Estimates for ideal, clean interfaces

Compound	Functional	Remark	Result
tetragonal In(110)/hexagonal VB2(10-12) stack	estimated r²SCAN+rVV10	-	interface separation energy 2.5 J/m2
F-43m BeSe(110) on I-42m Cu2ZnGeS4(110)	estimated r²SCAN+rVV10	-	interface separation energy 0.7 J/m2
Fe(110)/β-silicon nitride-type Si3N4(10−10) interface	estimated r²SCAN+rVV10	this method failed its lab check	work of interfacial separation per unit area 3.1 J/m2
monoclinic Te2O5(001)/orthorhombic BaI2(101) stack	estimated r²SCAN+rVV10	-	interface separation energy 0.6 J/m2
cubic SrHg(100)/orthorhombic PtGe(001) stack	estimated r²SCAN+rVV10	-	interface separation energy 2.1 J/m2
tetragonal NbRu(101)/cubic TiN(100) stack	estimated r²SCAN+rVV10	-	interface separation energy 3.2 J/m2
I4/m Nb4N5(001) on I41md NbP(001)	estimated r²SCAN+rVV10	-	interface separation energy 3.6 J/m2
CuPd(110) on SnO2(101) (rutile structure)	estimated r²SCAN+rVV10	this method failed a lab check: a work of adhesion's change between two substrates	work of interfacial separation per unit area 1.8 J/m2